Please note that all values here are machine-learned estimates of the indicated method's results, not actual calculations or measurements. Some random noise has been added.

Result for RuAl(110) deposited over F at 4.1 atoms per nm² on HfO2(111) (baddeleyite structure) (remark: not checked against measurements), surrogate r2SCAN level, interfacial work of separation (both surfaces relaxed, impurity retained by the one that binds it more strongly): 1.3 J/m².
The surrogate r2SCAN+rVV10 result for the relaxed work of adhesion of Pt(111) on rutile-type TiO2(110) with Al at 6.5 atoms per nm² where the two meet (remark: this method failed a lab check: a work of adhesion's change between two substrates) is 2.64 J/m².
The entry for TiN(001) on BaO-ended BaTiO3(001) (cubic perovskite structure) with N impurities at 2.5e14 cm⁻² trapped beneath the film (remark: this method failed a lab check: a work of adhesion's change between two substrates) records the surrogate r2SCAN+rVV10 relaxed adhesion energy (work per area to split the interface, minimized over which surface keeps the impurity) as 0.7 J/m².
Our surrogate r2SCAN estimate of the relaxed interfacial work of separation for an interface holding 3.1 Ti atoms per square nanometre between Pb(111) and rhombohedral trifluoride-type AlF3(01-12) (remark: not checked against measurements) is about 0.29 J/m².
[surrogate r2SCAN+rVV10] The work of separation after relaxation for the interface between Pb(111) and Ta-ended Ta2AlC(0001) (211 MAX structure) containing 8.2 atoms of O per square nanometre (remark: this method has passed no lab check, and failed one on pairs that react) is 0.8 J/m2.
Surrogate r2SCAN+rVV10 puts the relaxed work of adhesion for Mg(0001) on rock salt-type ZrC(001) with Cl impurities at 6.6e14 cm⁻² where the two meet (remark: this method has passed no lab check, and failed one on pairs that react) at about 0.8 J/m².
For the work of adhesion (energy per area to part the interface into relaxed surfaces, leaving the impurity where the energy is lower) for the Cr(110)-on-rock salt-type ZrN(110) interface carrying 1.2e15 atoms/cm² of Zr (remark: this method has passed no lab check, and failed one on pairs that react), the surrogate r2SCAN+rVV10 value is 3.2 J/m2.
Method: surrogate r2SCAN+rVV10; property: work of separation (relaxed separated slabs minus the joined interface, per unit area, with the impurity on its preferred side); structure: the Ca(111)/TaN-ended Ta2N(-12-11) (ε-Fe2N structure) junction incorporating 1.12 ML of B (remark: this method has passed no lab check, and failed one on pairs that react); value: 2.8 J/m2.
The relaxed work of adhesion that surrogate r2SCAN assigns to Cu(001) on rock salt-type ZrC(110) with a sheet density of 2.6e14 H atoms per cm² between them (remark: not checked against measurements) is 2.9 J/m2.
The relaxed separation work obtained with surrogate r2SCAN+rVV10 for TaSi2(11-21) (C40 structure) coated with In(101), with Ti at 0.42 monolayer coverage at the boundary (remark: this method has passed no lab check, and failed one on pairs that react) is 2.4 J/m2.
Within surrogate r2SCAN, the relaxed work of separation (cost per unit area of detaching the film, with the impurity on the more favourable face) for a layer of Pd(111) on a substrate of Al-ended LiAlO2(101) (γ-LiAlO2 structure) with P at a coverage of 0.77 ML sandwiched between them (remark: not checked against measurements) comes to 0.3 J/m2.
Surrogate r2SCAN+rVV10 predicts the film-substrate work of separation (including relaxation, with the impurity remaining on the surface where it is more stable) for the Pt3Sn(111)/V-ended VB2(0001) (aluminium diboride structure) interface with Al at an areal density of 6.0 nm^-2 (remark: this method has passed no lab check, and failed one on pairs that react) to be 4.44 J/m².
Method: surrogate r2SCAN; property: interfacial work of separation; structure: TiAl(101) in contact with CrB-type TaB(111) across an interface containing an amount of P equivalent to 0.62 ML (remark: not checked against measurements); value: 2.2 J/m².
For W(110)/N-ended TaN(11-21) (ε-TaN structure) with 8.6e14 S atoms per square centimetre between film and substrate (remark: not checked against measurements), the surrogate r2SCAN relaxed work of separation (cost per unit area of detaching the film, with the impurity on the more favourable face) is 1.3 J/m².
